Crystal	Space group	System	Method	Remark	Result
Ca3Nd4O9	R3	-	ML-r2SCAN	-	valence-band hole effective mass 4 m_0
Sn9Ga10Zn6N26	No. 143	-	ML-HSE06	-	predicted energy band gap 1.6 eV
InZn2PN4	No. 7	-	ML-HSE06	-	predicted energy band gap 3.0 eV
PrFeSn	Pnma	(011) surface	ML-r2SCAN	-	E_vac − EF 2.9 eV
non-crystalline Cu0.61Hf0.27Ti0.12	-	-	ML-r2SCAN	a learned potential made the glass	volumetric mass density 10.3 g/cc
ZnAg16Sr2	No. 160	-	ML-r2SCAN	-	bulk modulus 77 GPa
Ga3Hg5La2	No. 65	-	ML-r2SCAN	-	predicted energy band gap 0.0 eV
Na2LiSbTeS3	No. 14	-	ML-r2SCAN	-	bulk modulus 20 GPa
Ge2Si3As	R-3m	-	ML-HSE06	-	predicted energy band gap 0.9 eV
ordered Ga0.5Al0.5As	No. 122	neutral Al vacancy, aluminum chemical potential at its upper limit	ML-r²SCAN+rVV10	-	formation energy 4.5 eV
Sr3CaS4	P4/mmm	Ca vacancy, in the growth that favours it most	ML-r²SCAN+rVV10 with HSE06 band edges	further charges may be stable	defect formation enthalpy with the Fermi energy at midgap 1.2 eV
two-layer LuTe2	-	-	ML-r²SCAN+rVV10	this method failed a lab check	W_sep 0.34 J/m^2
amorphous Al47Si37Y16 oxynitride with 23% N	-	-	ML-r2SCAN	a learned potential made the glass	formation energy E_f -2.7 eV/atom
indium antimonide/In0.8125Al0.1875Sb heterojunction on CdTe(001)	-	-	ML-HSE06 + spin-orbit coupling	this method failed a lab check	Ev(first layer) - Ev(second layer) 0.1 eV
Hf4Cd4AsP	P-1	(110) surface	ML-LDA	-	surface energy 1.3 J/m^2
Pm-3m Ni3Si(100) on F-43m AlAs(110)	-	-	ML-r²SCAN+rVV10	this method failed a lab check	ideal work of separation 2.9 J/m^2
Al2CrMg	No. 225	-	ML-r²SCAN, quasi-harmonic to first order	-	r²SCAN orientation-averaged coefficient of linear thermal expansion at 300 K 17 ×10⁻⁶ K⁻¹
Pd5Co4Zn9Y14	No. 6	-	ML-r2SCAN	-	modulus of rigidity (G) 27 GPa
RbMgN2H3	No. 62	-	ML-r²SCAN+rVV10	-	valence-band hole effective mass 2.0 m_0
amorphous Bi37Na32Zr22Y9 oxide	-	-	ML-r²SCAN with HSE06's shift	a learned potential made the glass; this method failed a lab check	predicted Tauc band gap 3.4 eV
BaLaSi2Ir2N2	No. 129	-	ML-PBEsol	-	electron-phonon resistivity at 300 K 33 micro-ohm cm
ordered Mg0.5Zn0.5Au	No. 123	(114) facet	ML-r2SCAN	-	*NH3 adsorption energy ΔE from r2SCAN -0.9 eV
Os3Hf/amorphous alumina stack, interfacial oxygen 7 nm⁻²	-	-	ML-r2SCAN	a learned potential made the glass; this method failed a lab check	EWF 4.7 eV
AgTaP2O8	No. 147	-	ML-HSE06	-	ε∞ 3.0